Machine-learning estimates, not calculations

Mo(100)/V(100) stack by ML-predicted r2SCAN+rVV10 -> work of separation 5.22 J/m²
Ru<sub>4</sub>Si<sub>3</sub>(001)/ZrAl<sub>3</sub>(001) stack by ML-predicted r2SCAN+rVV10 -> work of separation 3.71 J/m²
Cs(110)/W<sub>5</sub>Si<sub>3</sub>(101) stack by ML-predicted r2SCAN+rVV10 -> work of separation 0.98 J/m²
Ti(0001)/ZnCN<sub>2</sub>(100) stack by ML-predicted r2SCAN+rVV10 (remark: this method failed a lab check: work of separation) -> work of separation 2.55 J/m²
KCl(100)/LiI(110) stack by ML-predicted r2SCAN+rVV10 -> work of separation 0.22 J/m²
ZrH<sub>2</sub>(101)/Tb<sub>2</sub>O<sub>2</sub>Te(103) stack by ML-predicted r2SCAN+rVV10 (remark: this method failed a lab check: work of separation) -> work of separation 1.25 J/m²
I41md NbAs(001) on P6/mmm CoSn(20-21) by ML-predicted r2SCAN+rVV10 -> work of separation 3.36 J/m²
Fm-3m Cs2PbCl6(111) on R-3 BiI3(0001) by ML-predicted r2SCAN+rVV10 -> work of separation 0.17 J/m²
Bi(01-12)/TaN(11-20) (P-62m) stack by ML-predicted r2SCAN+rVV10 -> work of separation 0.7 J/m²
Im-3m Nb(110) on P-3m1 BaMg2Bi2(10-11) by ML-predicted r2SCAN+rVV10 (remark: this method failed a lab check: work of separation) -> work of separation 1.38 J/m²
OsSb<sub>2</sub>(010)/SrAgP(10-10) stack by ML-predicted r2SCAN+rVV10 -> work of separation 0.77 J/m²
ScNi<sub>2</sub>(111)/Rh(111) stack by ML-predicted r2SCAN+rVV10 -> work of separation 4.76 J/m²
Cu<sub>3</sub>Au(111)/ScPt(110) stack by ML-predicted r2SCAN+rVV10 -> work of separation 2.9 J/m²
WN(10-10)/FeP<sub>2</sub>(101) stack by ML-predicted r2SCAN+rVV10 (remark: this method failed a lab check: work of separation) -> work of separation 1.43 J/m²
baddeleyite-type ZrO<sub>2</sub>(−111)/Al(001) interface by ML-predicted r2SCAN+rVV10 (remark: this method failed a lab check: a work of adhesion's change between two substrates) -> work of separation 1.26 J/m²
WSe2(0001)/RbLaS2(10-14) by ML-predicted r2SCAN+rVV10 -> work of separation 0.34 J/m²
P63/mcm Hf5Ge3(10-11) on Fm-3m Al(110) by ML-predicted r2SCAN+rVV10 -> work of separation 2.83 J/m²
Ti<sub>2</sub>AlC(0001)/HfB<sub>12</sub>(100) stack by ML-predicted r2SCAN+rVV10 -> work of separation 5.25 J/m²
OsAl<sub>2</sub>(101)/cubic ZrO<sub>2</sub>(110) stack by ML-predicted r2SCAN+rVV10 -> work of separation 2.11 J/m²
YTaO<sub>4</sub>(001)/PtO<sub>2</sub>(100) stack by ML-predicted r2SCAN+rVV10 -> work of separation 2 J/m²
V<sub>5</sub>Si<sub>3</sub>(100)/perovskite CaSnO<sub>3</sub>(001) stack by ML-predicted r2SCAN+rVV10 (remark: this method failed a lab check: work of separation) -> work of separation 3.34 J/m²
Pr(0001)/FePd(101) stack by ML-predicted r2SCAN+rVV10 -> work of separation 2.89 J/m²
Pnma Ni2Ge(001) on Fm-3m CoSi2(111) by ML-predicted r2SCAN+rVV10 -> work of separation 3.69 J/m²
LiF(100)/MgH<sub>2</sub>(100) stack by ML-predicted r2SCAN+rVV10 -> work of separation 0.3 J/m²